Surrogate-model predictions

With ML-estimated r²SCAN+rVV10, we obtain for Pnma LaAsTe(001) with a P4/nmm ThOSe(001) overlayer a work of separation of 0.7 J/m².